CdHf2BaSiC (Amm2, No. 38) by ML-r2SCAN => Im ε_inter at ħω = 0.5 eV 25
Pd10In3Mn2Gd3 (P-421m, No. 113) by ML-r2SCAN => absorption cross section per unit volume of a small sphere in water from 400 to 700 nm 19 μm²/μm³
BiCr2Tl3Se6 (C2/m, No. 12) by ML-r²SCAN+rVV10 => DOS at E_F with SOC 0.18 per eV per atom
Zr3SiC2 (10-12) (P63/mmc, No. 194) by ML-r2SCAN => directionally averaged tensile surface stress 1.1 N/m
I41/amd ZrSiO4(110) on P-3m1 TiTe2(0001) by ML-r²SCAN+rVV10 => smallest cross-interface atomic separation 3.2 angstrom
AgMn4Ca (F-43m, No. 216) by ML-r2SCAN => CIE 1976 lightness 79
Pd3Al3Sc2 (Pmmm, No. 47) by ML-r2SCAN => real part ε_1 of the complex permittivity for 633 nm light -4
YBi2O4Cl (P4/mmm) by ML-r2SCAN => c-axis hole effective mass 1.1 m_e